Machine-learning estimates, not calculations

P6$_{3}$/mmc Ru(10$\bar{1}$0)/P$\bar{3}$m1 BaMg$_{2}$Bi$_{2}$(0001) was studied in estimated r2SCAN+rVV10 (remark: this method failed a lab check: work of separation), where its work of separation equals 2.49 J m⁻². Pm-3m YAg(100) on P6/mmm TaB2(10-11) was studied in estimated r2SCAN+rVV10, where its work of separation equals 3.11 J m⁻². Within estimated r2SCAN+rVV10, Pm$\bar{3}$m ZrRh$_{3}$(100)/F$\bar{4}$3m GaAs(100) (remark: this method failed a lab check: work of separation) is found to have a work of separation of 3.55 J m⁻². Within estimated r2SCAN+rVV10, Pm-3m Ti3InN(100) on Fd-3m Ti2C(110) is found to have a work of separation of 3.85 J m⁻². P-6m2 ZrTe(10-11) on P6/mmm MgB2(10-11) was studied in estimated r2SCAN+rVV10, where its work of separation equals 2.08 J m⁻². Within estimated r2SCAN+rVV10, Im$\bar{3}$m Nb(110)/R$\bar{3}$c Ni$_{3}$C(10$\bar{1}$4) is found to have a work of separation of 5.01 J m⁻². Within estimated r2SCAN+rVV10, P$\bar{4}$2$_{1}$c Pd$_{4}$S(110)/I$\bar{4}$2m Cu$_{2}$WS$_{4}$(001) (remark: this method failed a lab check: work of separation) is found to have a work of separation of 1.41 J m⁻². P6$_{3}$/mmc Os(0001)/Fm$\bar{3}$m Co$_{2}$FeAl(111) was studied in estimated r2SCAN+rVV10, where its work of separation equals 4.82 J m⁻². P6$_{3}$/mcm Ti$_{5}$Si$_{3}$(10$\bar{1}$1)/P$\bar{3}$m1 SrMg$_{2}$Sb$_{2}$(10$\bar{1}$1) was studied in estimated r2SCAN+rVV10 (remark: this method failed a lab check: work of separation), where its work of separation equals 1.6 J m⁻². Within estimated r2SCAN+rVV10, P4/mmm Sr$_{2}$Nb$_{5}$O$_{9}$(001)/I$\bar{4}$ ZnAl$_{2}$Te$_{4}$(100) (remark: this method failed a lab check: work of separation) is found to have a work of separation of 0.68 J m⁻². Within estimated r2SCAN+rVV10, Pt(111) on rock salt-type VN(110) (remark: this method has passed no lab check, and failed one on pairs that react) is found to have a work of separation of 3.41 J m⁻². Within estimated r2SCAN+rVV10, Pm-3m ScF3(110) on Pm-3m PbTiO3(100) is found to have a work of separation of 1.16 J m⁻². Pnma IrSi(010) on Im-3m Cr(111) was studied in estimated r2SCAN+rVV10, where its work of separation equals 3.98 J m⁻². Within estimated r2SCAN+rVV10, P$\bar{3}$m1 CaI$_{2}$(0001)/Pnma La$_{2}$TiO$_{5}$(001) is found to have a work of separation of 0.25 J m⁻². Pnma BaCeO3(010) on Fm-3m K2O(110) was studied in estimated r2SCAN+rVV10, where its work of separation equals 1.27 J m⁻². Pm$\bar{3}$m ZrIr$_{3}$(100)/Fm$\bar{3}$m Na$_{2}$S(111) was studied in estimated r2SCAN+rVV10 (remark: this method failed a lab check: work of separation), where its work of separation equals 0.79 J m⁻². Within estimated r2SCAN+rVV10, Pm-3n Mo3Ga(110) on I4/mcm Pt3Ge(112) is found to have a work of separation of 4.8 J m⁻². Pnma Ni$_{3}$B(010)/F$\bar{4}$3m VFeSb(110) was studied in estimated r2SCAN+rVV10 (remark: this method failed a lab check: work of separation), where its work of separation equals 4 J m⁻². Within estimated r2SCAN+rVV10, Fm$\bar{3}$m MgSe(100)/Pa$\bar{3}$ RuS$_{2}$(100) is found to have a work of separation of 1.3 J m⁻². Pb(111) on α-MoB-type MoB(112) was studied in estimated r2SCAN+rVV10 (remark: this method has passed no lab check, and failed one on pairs that react), where its work of separation equals 1.73 J m⁻². Fddd InOF(100)/I4/mcm TlInSe$_{2}$(110) was studied in estimated r2SCAN+rVV10, where its work of separation equals 1.52 J m⁻². Within estimated r2SCAN+rVV10, Ce(111) on Ta-ended TaN(0001) (tungsten carbide structure) (remark: this method has passed no lab check, and failed one on pairs that react) is found to have a work of separation of 3.64 J m⁻². Within estimated r2SCAN+rVV10, R-3m KErS2(10-14) on P42/mnm GeO2(100) is found to have a work of separation of 0.6 J m⁻². C2/c Ta$_{6}$S(001)/P$\bar{3}$1c Ti$_{3}$O(0001) was studied in estimated r2SCAN+rVV10, where its work of separation equals 4.51 J m⁻². Within estimated r2SCAN+rVV10, Pm$\bar{3}$m PdCu$_{3}$(100)/Pnma CsPbBr$_{3}$(010) (remark: this method failed a lab check: work of separation) is found to have a work of separation of 0.92 J m⁻². Pm$\bar{3}$m CsCl(110)/P2$_{1}$/c LaTaO$_{4}$(100) was studied in estimated r2SCAN+rVV10, where its work of separation equals 0.9 J m⁻². P6$_{3}$/mmc MnAs(10$\bar{1}$0)/Pnma GeSe(100) was studied in estimated r2SCAN+rVV10 (remark: this method failed a lab check: work of separation), where its work of separation equals 0.45 J m⁻². Within estimated r2SCAN+rVV10, La(111) on rhombohedral trifluoride-type AlF$_{3}$(10$\bar{1}$0) (remark: this method failed a lab check: a work of adhesion's change between two substrates) is found to have a work of separation of 1.45 J m⁻². Within estimated r2SCAN+rVV10, Sc(0001) on thortveitite-type Y$_{2}$Si$_{2}$O$_{7}$(110) (remark: this method failed a lab check: a work of adhesion's change between two substrates) is found to have a work of separation of 1.66 J m⁻². Within estimated r2SCAN+rVV10, Pm$\bar{3}$m LaCd(110)/Fm$\bar{3}$m K$_{2}$Te(111) (remark: this method failed a lab check: work of separation) is found to have a work of separation of 0.41 J m⁻². I$\bar{4}$2d MgSiAs$_{2}$(100)/I$\bar{4}$2m Cu$_{2}$ZnSiTe$_{4}$(103) was studied in estimated r2SCAN+rVV10, where its work of separation equals 0.9 J m⁻².